Values estimated by a neural network (not calculations)

the Ca(OH)2 bilayer was studied in ML-r2SCAN+rVV10 (remark: this method failed a lab check), where its work of separation equals 0.461 J/m².